crystal & space group & method & result \\
\hline
Ba2Ge6Ir8Pt2Rh & P63mc & ML-r2SCAN & bulk modulus B0 171 GPa \\
RbGaSi3O8 & P-1 & ML-r2SCAN & E_f -2.80 eV per atom \\